compound & space group & case & theory & remark & result \\
\hline
Hf-terminated orthorhombic perovskite-type SrHfO3(010)/Bi(0001) interface & - & - & ML-r²SCAN+rVV10 & this method failed a lab check & interfacial cleavage energy 0.4 J m-2 \\
Ag5Ga6Zn6Ca12 & Cm, #8 & migration of the calcium vacancy, path: the easiest & ML-r²SCAN on a learned potential's paths & - & migration energy barrier 0.5 eV \\
CaBaGe & Pnma, #62 & single Ca ↔ Ba site swap, charge: 0 & ML-r2SCAN & - & energy required to interchange two atoms on nearby lattice sites 0.4 eV \\
NpSc2K2O4 & P3, #143 & - & ML-HSE06 & - & estimated bandgap 0.0 eV \\